- FeSi-structured CoSi(001) covered by Ir(111): ML-r²SCAN+rVV10 (remark: this method failed a lab check) interfacial cleavage energy 4.32 J/m2
- MoLi3O3N in P21, monoclinic: ML-DFT-r2SCAN valence-band hole effective mass 8.9 m₀
- (10-10) In4YN5 surface in P63mc, hexagonal: ML-r²SCAN+rVV10 surface energy 1.60 J/m2
- sodium manganese trifluoride in P-62m, hexagonal: ML-r²SCAN+U and HSE06 εs 9.7
- Sr4SnWN6 in C2: ML-DFT-r2SCAN predicted bandgap energy 2.10 eV
- vacancy-ordered double perovskite TiRb2I6: ML-r²SCAN+rVV10 electron band mass 1.77 m₀
- OsBiO4 in Cmcm, orthorhombic: ML-r²SCAN+U and HSE06 optical dielectric constant 8.8
- Na2TbMoO4(PO4) in Ibca, Mo migration by the vacancy mechanism, charge: 2, path: the easiest: ML-r²SCAN on a learned potential's paths migration energy 2.01 eV